| crystal | space group | case | method | migration barrier [eV] |
|---|---|---|---|---|
| Si4Ni2O | Fd-3m, #227 | O_i diffusion, path: the easiest | ML-r2SCAN on a learned potential's paths | 1.09 |